Rough figures, taken from calculations and perturbed at random

approximate r2SCAN run on GaN in P63mc, migration of interstitial lithium, wurtzite, charge +1 finished: long-range migration barrier (along [0 0 1]) = 0.68 eV
approximate r2SCAN run on Ti in P63/mmc, vacancy-mediated copper diffusion, hcp, on Ti's site, paired with a vacancy of Ti finished: activation energy for migration (within the (0 0 1) plane) = 1.2 eV
approximate HSE06 run on α-quartz SiO2, complex of one C atom in place of a host O atom and substitutional P on the Si site at nearest-neighbour separation finished: transition level above valence band (+1/0) = 3.13 eV
approximate HSE06 run on diamond cubic Si in Fd-3m, Si vacancy beside a Ga atom occupying a Si site finished: binding energy in the neutral charge state = 1.63 eV